TiMg3SrN4 (I41/a), Nd-on-Sr substitution | ML-r²SCAN with HSE06 band edges (remark: further charges may be stable; 4f levels left out) | donor level (+/0) above E_v 3.08 eV
GaYCd2Te5 (Cmc21), F-on-Te substitution | ML-r²SCAN+rVV10 with HSE06 band edges (remark: further charges may be stable) | donor level (+/0) above E_v 1.09 eV
copper aluminium disulphide (P-4m2), Si-on-Al substitution | ML-DD-RSH-CAM (remark: further charges may be stable) | donor level (+/0) above E_v 2.68 eV
K3LiGe2Si2 (Pnma), O on Ge's site | ML-DFT-HSE06 (remark: further charges may be stable) | donor level (+/0) above E_v 0.67 eV
MoFe2P12 (Pbcn), Se on P's site | ML-DFT-HSE06 (remark: further charges may be stable) | donor level (+/0) above E_v 0.60 eV
Zr2Ba3O7 (I4/mmm), vanadium-on-Zr substitution | ML-DFT-HSE06 (remark: further charges may be stable) | donor level (+/0) above E_v 1.93 eV
Al8SiO14 (Cm), Ba on O's site | ML-DD-RSH-CAM (remark: further charges may be stable) | donor level (+/0) above E_v 6.01 eV
zinc metavanadate (Pbcn), Ta-on-Zn substitution | ML-DFT-HSE06 (remark: further charges may be stable) | donor level (+/0) above E_v 2.86 eV
SnAl2S4 (Pnna), Sn self-interstitial | ML-DFT-HSE06 (remark: further charges may be stable) | donor level (+/0) above E_v 1.81 eV
Nb5VO15 (Cc), F on O's site | ML-r²SCAN with HSE06 band edges (remark: further charges may be stable) | donor level (+/0) above E_v 3.19 eV
MgS (P3m1), interstitial S | ML-r²SCAN with HSE06 band edges (remark: further charges may be stable) | donor level (+/0) above E_v 0.80 eV
copper indium oxide (R-3m), Cr-on-In substitution | ML-DD-RSH-CAM (remark: further charges may be stable) | donor level (+/0) above E_v 0.08 eV
HfF4 (Fdd2), interstitial F | ML-r²SCAN with HSE06 band edges (remark: further charges may be stable) | donor level (+/0) above E_v 1.22 eV
ZnMgS2 (P-4m2), Nb-on-Mg substitution | ML-r²SCAN with HSE06 band edges (remark: further charges may be stable) | donor level (+/0) above E_v 2.31 eV
Nb3Ba3CsI6Br8 (P21), I vacancy | ML-DD-RSH-CAM (remark: further charges may be stable) | donor level (+/0) above E_v 1.28 eV
trilithium tantalate (I-43m), O vacancy | ML-DFT-HSE06 (remark: further charges may be stable) | donor level (+/0) above E_v 4.59 eV
AgInO2 (Pna21), In vacancy | ML-DFT-HSE06 (remark: further charges may be stable) | donor level (+/0) above E_v 0.43 eV
C6H3OP (Pnma), H vacancy | ML-DFT-HSE06 (remark: further charges may be stable) | donor level (+/0) above E_v 1.20 eV
tin(IV) oxide (P42/mnm), Cl-on-O substitution | ML-DFT-HSE06 (remark: further charges may be stable) | donor level (+/0) above E_v 2.85 eV
AlCdSbTe (R3m), Si-on-Al substitution | ML-DFT-HSE06 (remark: further charges may be stable) | donor level (+/0) above E_v 1.60 eV
InBa3As3 (Cmce), Sn-on-In substitution | ML-r²SCAN+rVV10 with HSE06 band edges (remark: further charges may be stable) | donor level (+/0) above E_v 1.08 eV
Sb2AsS2 (C2/m), Cl-on-S substitution | ML-r²SCAN+rVV10 with HSE06 band edges (remark: further charges may be stable) | donor level (+/0) above E_v 0.62 eV
KBC3F5 (P21/c), Ca on K's site | ML-DFT-HSE06 (remark: further charges may be stable) | donor level (+/0) above E_v 4.12 eV
BiNiSc (F-43m), Zr-on-Bi substitution | ML-DFT-HSE06 (remark: further charges may be stable) | donor level (+/0) above E_v 0.01 eV